Approximate values from a learned model for known or invented materials.

Task: estimate the ML-DFT (r2SCAN) result for ordered Mo₂Ga₀.₅In₀.₅C (P6̄m2).
Answer: interband ε2 (0.5 eV) 46

Q: What does ML-DFT (r2SCAN) give for ordered Sr₈In₇.₅Ga₂.₅SiAs₃ (C2)?
A: The interband ε2 (0.5 eV) is 13.9.

Q: What does ML-DFT (r2SCAN) give for RhPdNiGa (Pmmm)?
A: The interband ε2 (0.5 eV) is 56.

Q: What does ML-DFT (r2SCAN) give for ordered SrNi₂Ga₁.₅In₀.₅ (P4̄m2)?
A: The interband ε2 (0.5 eV) is 86.